crystal; space group; case; functional; remark; result
tetragonal B3CCuV2Y4(001) surface; P4/nmm, No. 129; -; ML-r2SCAN; -; surface energy 0.9 J/m2
triclinic Ca2O7P2(011) surface; P-1, No. 2; -; ML-r2SCAN+rVV10; -; ionization potential 6.8 eV
Cu3Au(111) coating on Al2O3(01−12) (corundum type); -; -; ML-r2SCAN+rVV10 with HSE06 band edges; -; electron barrier 4.2 eV
monoclinic HgMoN4Zn3(10-1) surface; Pm, No. 6; -; ML-r2SCAN; -; surface energy 0.6 J/m2
FeNi3B21Mo21Ir7; P21; (100) surface; ML-BEEF-vdW, on RPBE's structures; -; adsorption energy of H by BEEF-vdW -0.6 eV
Mo3Mn gate electrode on a-SiO2; -; -; ML-r2SCAN; "a learned potential made the glass; this method failed a lab check"; effective work function 4.0 eV
Sc4SiSe3; P2/c; (010) surface; ML-r2SCAN; -; surface energy 0.7 J/m2
orthorhombic BeMg2Se3; Cmc2_1, No. 36; -; ML-HSE06; -; predicted band gap 4.1 eV
triclinic As3IrS9; P-1, No. 2; -; ML-HSE06; -; predicted band gap 2.0 eV
Mg2GeSiN4; Pc; (010) surface; ML-r2SCAN+rVV10; -; ionization potential 5.1 eV
TaTe2 deposited on Ge(100); -; -; ML-r2SCAN with HSE06 band edges; this method failed a lab check; electron barrier 0.6 eV
VSnO2; P2/m; (100) surface; ML-RPBE; -; adsorption energy of N by RPBE 1.1 eV
tetragonal Ca4InLiSi2(211) surface; I4/mcm, No. 140; -; ML-r2SCAN; -; work function 2.9 eV
monoclinic BGa3N4; Pm, No. 6; point defect V_N; ML-DD-RSH-CAM; further charges may be stable; transition level above valence band (0/-1) 3.7 eV
CuHgO(SO4); C2/c; N on O's site; ML-r2SCAN with HSE06 band edges; further charges may be stable; transition level above valence band (+1/0) 0.6 eV
monolayer PbI2 on NiSi2(111); -; -; ML-r2SCAN+rVV10; -; unrelaxed work of separation 0.2 J/m²
AgMg(110) coating on GeO2(0001) (quartz type); -; -; ML-r2SCAN+rVV10; this method failed a lab check; work of separation 0.7 J/m²
monoclinic Cu47NiSn16; Cm, No. 8; neutral point defect V_Cu, Cu-rich; ML-r2SCAN; -; formation energy -0.2 eV
In0.8125Al0.1875As/GaAs0.5625Sb0.4375 interface, pseudomorphic on In0.0625Ga0.9375As(001); -; -; ML-HSE06 + SOC; this method failed a lab check; hole barrier from the first layer into the second -0.4 eV
tetragonal MoB(001) on a monoclinic HfSe3(001) substrate; -; -; ML-r2SCAN+rVV10 with HSE06 band edges; this method failed a lab check; electron barrier 0.1 eV
amorphous SiO2/HfO2 with an oxide layer of 50% Eu and 50% Po; -; -; ML-r2SCAN; "a learned potential made the glass; this method failed a lab check; the HfO2 is largely crystalline"; threshold shift -0.78 V
rhombohedral AgBiBr3Cl3FrK(0001) surface; R3, No. 146; -; ML-r2SCAN+rVV10; -; ionization potential 5.9 eV
orthorhombic CsHgN3O3Zr3(210) surface; Pnma, No. 62; -; ML-r2SCAN; -; ionization potential 4.6 eV
hexagonal Ca4GaInO7; P6_3/mmc, No. 194; neutral point defect V_O, O-rich; ML-r2SCAN; -; formation energy 4.5 eV
tetragonal Cd2InNaS4; I-42m, No. 121; point defect V_Na, in the growth that favours it most; ML-r2SCAN+rVV10 with HSE06 band edges; further charges may be stable; formation energy with Fermi level in mid gap 1.0 eV
orthorhombic Ca2O5Zn3; Cmmm, No. 65; -; ML-r2SCAN and HSE06; -; static dielectric constant 22
löllingite (As2Fe); -; -; ML-r2SCAN; -; electron effective mass 1.2 m_e
ML ZrS2 supported on Td-MoTe2; -; -; ML-r2SCAN+rVV10; -; unrelaxed work of separation 0.3 J/m²
Pb4GeS5; I4; -; ML-r2SCAN; -; electron effective mass 0.24 m_e
trigonal FeIrOTi4; P3, No. 143; -; ML-r2SCAN; without LO-TO splitting; highest zone-center phonon 459 cm-1
amorphous Si38Ba32Ta30 oxide; -; -; ML-r2SCAN with HSE06's shift; "a learned potential made the glass; this method failed a lab check"; predicted Tauc gap 5.3 eV
cubic MnRu2W(100) surface; Fm-3m, No. 225; -; ML-r2SCAN; -; work function 3.8 eV